Rough figures, taken from calculations and perturbed at random

diamond cubic Si in Fd-3m, interstitial C atom paired with an interstitial F atom at nearest-neighbour distance by approximate HSE06 => binding energy (positive if they attract) (between neutral defects) 2.4 eV
monoclinic ZrO2 in P21/c, Sr on Zr's site next to Ti on Zr's site by approximate HSE06 => binding energy (positive if they attract) (Sr_Zr(-2) + Ti_Zr(-1) → Sr_Zr–Ti_Zr(-3)) 0.02 eV
3C-SiC, complex of substitutional N on the C sublattice and a C vacancy by approximate HSE06 => defect-pair binding energy for N_C(+1) + v_C(0) + e⁻ → N_C–v_C(0) 0.68 eV
ferroelectric orthorhombic HfO2, H_i interstitial beside substitutional Y on the Hf sublattice by approximate HSE06 => complex binding energy for total charge 0 0.51 eV
beta-Ga2O3 in C2/m, nearest-neighbour pair of one Li atom in place of a host Ga atom and C on the O sublattice by approximate HSE06 (remark: C_O–Li_Ga(+4) has rearranged away from the named sites) => stabilization energy of the pair in C_O(+4) + Li_Ga(0) → C_O–Li_Ga(+4) 6.81 eV
diamond (C), substitutional Be on the C sublattice paired with S in place of one C atom by approximate HSE06 => binding energy (positive if they attract) (between neutral defects) 8.91 eV
bixbyite In2O3 in Ia-3, C_O-Ge_In pair by approximate HSE06 => charge-conserving binding energy for C_O(+2) + Ge_In(+1) → C_O–Ge_In(+3) 0.93 eV
Hf0.5Zr0.5O2 in hafnia's polar orthorhombic form, with Hf and Zr in alternate (001) planes, complex of the Sr_Hf substitutional defect and La substituting for Zr at nearest-neighbour separation by approximate HSE06 => pair binding energy at total charge -1 0.56 eV
bixbyite Y2O3, Si-on-Y substitution in the first coordination shell of Si occupying one Y site by approximate HSE06 (remark: the host may rearrange around Si_Y–Si_Y(0)) => binding energy (positive if they attract) (between neutral defects) 1.59 eV
α-Al2O3, one La atom in place of a host Al atom with F substituting for O as its nearest neighbour by approximate HSE06 (remark: some electrons of F_O–La_Al(-2) may be the host's own) => pair binding energy at total charge -2 1.93 eV
wurtzite GaN, Be on Ga's site next to a vacancy of Ga by approximate HSE06 (remark: Be_Ga–v_Ga can rearrange into a lower defect) => pair binding energy for a Fermi level at mid-gap -0.1 eV
litharge-type SnO, In-on-Sn substitution paired with the O vacancy at nearest-neighbour distance by approximate HSE06 => binding energy when E_F lies at the valence band's top 0.46 eV
bulk hexagonal BN, complex of a B_N substitution and Be on the B site by approximate HSE06 => binding energy (positive if they attract) (B_N(0) + Be_B(0) → B_N–Be_B(0)) 2.14 eV
wurtzite AlN in P63mc, hafnium replacing an aluminum atom beside carbon on the nitrogen site by approximate HSE06 => binding energy when E_F lies at the conduction band's bottom 0.01 eV
molybdenite (MoS2) in P63/mmc, fluorine in place of one sulfur atom next to interstitial hydrogen by approximate HSE06 => energy gain upon F_S(+1) + H_i(+1) → F_S–H_i(+2) -0.03 eV